- Ca3Si2O7 [P21/c], interstitial Ag: an ML model of the study of a defect (r2SCAN, against HSE06's band edges) (remark: further charges may be stable) defect formation energy (DFE) with EF at the center of the band gap, under defect-favoring growth conditions 2.27 eV
- Mo4N(100) slab [Pm-3m]: ML-r2SCAN r²SCAN adsorption energy of H -0.70 eV
- amorphous Si25N36C39 (2.555 g/cc): ML-r2SCAN (remark: a learned potential made the glass) static dielectric constant 9.4
- Pmmn RuB2(001) on P4/nmm ThOS(001): ML-r2SCAN+rVV10 (remark: this method failed a lab check) work of separation 1.52 J m-2